Rough figures, taken from calculations and perturbed at random

approximate HSE06 run on α-quartz SiO2, substitutional C on the O site as a nearest neighbour of interstitial Li (remark: the host may rearrange around C_O–Li_i(+3); C_O–Li_i(+3) may not be converged) finished: complex binding energy, C_O(+2) + Li_i(+1) → C_O–Li_i(+3) = -0.9 eV
approximate HSE06 run on monoclinic HfO2, Mg at a Hf site beside a C_O substitution (remark: the host may rearrange around C_O–Mg_Hf(+4); C_O–Mg_Hf(+4) may not be converged) finished: location of ε(+4/+2) above the valence band edge = 2.25 eV